These calculated values have been blurred a little, so none is exact

{"formula": "Ge-I", "case": "pair made of a substitutional C dopant and a single vacancy", "xc": "approximate HSE06", "(−2/−1) thermodynamic transition level above the valence band edge [eV]": -0.03}
{"formula": "wurtzite GaN", "case": "pair made of a Cd-on-Ga substitution and a Fe-on-Ga substitution", "xc": "approximate HSE06", "(−1/0) thermodynamic transition level above the valence band edge [eV]": 0.89}
{"formula": "zinc-blende GaSb", "sg": "F-43m", "case": "Ga on Sb's site next to Si on Sb's site", "xc": "approximate HSE06", "(−2/−1) thermodynamic transition level above the valence band edge [eV]": 0.28}
{"formula": "m-HfO2", "case": "pair made of a Si-on-Hf substitution and a Ti-on-Hf substitution", "xc": "approximate HSE06", "remark": "the host may rearrange around Si_Hf–Ti_Hf(+2)", "(+1/+2) thermodynamic transition level above the valence band edge [eV]": 0.75}
{"formula": "beta-Si3N4", "sg": "P63/m, #176", "case": "pair made of a C-on-Si substitution and a Si monovacancy", "xc": "approximate HSE06", "remark": "C_Si–v_Si(+2) can rearrange into a lower defect; the host may rearrange around C_Si–v_Si(+2); C_Si–v_Si(+1) can rearrange into a lower defect; the host may rearrange around C_Si–v_Si(+1); C_Si–v_Si can rearrange into a lower defect", "(+1/+2) thermodynamic transition level above the valence band edge [eV]": 0.46}
{"formula": "4H-SiC", "sg": "P63mc, #186", "case": "pair made of a B-on-Si substitution and a Si monovacancy", "xc": "approximate HSE06", "remark": "B_Si–v_Si(+1) can rearrange into a lower defect; B_Si–v_Si(0) can rearrange into a lower defect; B_Si–v_Si can rearrange into a lower defect; at or just beyond a band edge in HSE06", "(0/+1) thermodynamic transition level above the valence band edge [eV]": 0.28}
{"formula": "monoclinic Ga2O3", "case": "pair made of a F-on-O substitution and a Ti-on-Ga substitution", "xc": "approximate HSE06", "(+1/+2) thermodynamic transition level above the valence band edge [eV]": 3.12}
{"formula": "InGaZnO4", "sg": "P2/m, #10", "case": "pair made of a Ga-on-Zn antisite and an O monovacancy, an ordered alloy", "xc": "approximate HSE06", "(+1/+3) thermodynamic transition level above the valence band edge [eV]": 1.92}
{"formula": "2H-AlN", "case": "pair made of a Ti-on-Al substitution and a Zn-on-Al substitution", "xc": "approximate HSE06", "(−1/0) thermodynamic transition level above the valence band edge [eV]": 4.21}
{"formula": "HfZrO4", "sg": "Pc", "case": "C on O's site next to Ti on Hf's site, an ordered alloy", "xc": "approximate HSE06", "remark": "some electrons of C_O–Ti_Hf(-3) may be the host's own", "(−3/−2) thermodynamic transition level above the valence band edge [eV]": 5.37}
{"formula": "theta-Al2O3", "sg": "C2/m, #12", "case": "pair made of a N-on-O substitution and an O monovacancy", "xc": "approximate HSE06", "remark": "a lower state of N_O–v_O(+2) may be missing", "(+1/+2) thermodynamic transition level above the valence band edge [eV]": 1.73}
{"formula": "cubic Sc2O3", "sg": "Ia-3", "case": "F on O's site next to N on O's site", "xc": "approximate HSE06", "(−2/−1) thermodynamic transition level above the valence band edge [eV]": 5.83}
{"formula": "zircon-type HfSiO4", "case": "pair made of a F-on-O substitution and a N-on-O substitution", "xc": "approximate HSE06", "remark": "F_O–N_O(+5) may not be converged; the host may rearrange around F_O–N_O(+5)", "(+3/+5) thermodynamic transition level above the valence band edge [eV]": 0.23}
{"formula": "zinc-blende GaP", "sg": "F-43m, #216", "case": "pair made of a S-on-P substitution and a Ga monovacancy", "xc": "approximate HSE06", "(−1/0) thermodynamic transition level above the valence band edge [eV]": 0.62}
{"formula": "monoclinic ZrO2", "sg": "P21/c", "case": "Cl on O's site next to Y on Zr's site", "xc": "approximate HSE06", "remark": "the host may rearrange around Cl_O–Y_Zr(+2)", "(+2/+4) thermodynamic transition level above the valence band edge [eV]": 0.56}
{"formula": "diamond cubic Si", "sg": "Fd-3m, #227", "case": "pair made of a substitutional Ge dopant and a substitutional Zn dopant", "xc": "approximate HSE06", "(−1/0) thermodynamic transition level above the valence band edge [eV]": 0.38}
{"formula": "zircon (ZrSiO4)", "case": "Zr monovacancy", "xc": "approximate HSE06", "remark": "the host may rearrange around v_Zr(0)", "(−2/0) thermodynamic transition level above the valence band edge [eV]": 2.07}
{"formula": "bixbyite In2O3", "case": "interstitial F atom", "xc": "approximate HSE06", "remark": "F_i(+1) can rearrange into a lower defect; F_i can rearrange into a lower defect", "(0/+1) thermodynamic transition level above the valence band edge [eV]": 0.3}
{"formula": "sinoite (Si2N2O)", "case": "pair made of a B-on-Si substitution and a P-on-Si substitution", "xc": "approximate HSE06", "(−2/0) thermodynamic transition level above the valence band edge [eV]": 5.29}
{"formula": "bixbyite Y2O3", "case": "pair made of a Ca-on-Y substitution and a Si-on-Y substitution", "xc": "approximate HSE06", "(0/+1) thermodynamic transition level above the valence band edge [eV]": 1.03}
{"formula": "zinc-blende GaAs", "case": "pair made of a Ga-on-As antisite and a Mg-on-Ga substitution", "xc": "approximate HSE06", "(0/+3) thermodynamic transition level above the valence band edge [eV]": -0.17}
{"formula": "quartz (SiO2)", "sg": "P3221, #154", "case": "pair made of a C-on-O substitution and a Mg-on-Si substitution", "xc": "approximate HSE06", "remark": "C_O–Mg_Si(+2) has rearranged away from the named sites; C_O–Mg_Si(+2) may not be converged; C_O–Mg_Si(+1) may not be converged", "(+1/+2) thermodynamic transition level above the valence band edge [eV]": 3.83}
{"formula": "2H-MoS2", "case": "pair made of a Ti-on-Mo substitution and a Mo monovacancy", "xc": "approximate HSE06", "(−1/0) thermodynamic transition level above the valence band edge [eV]": -0.16}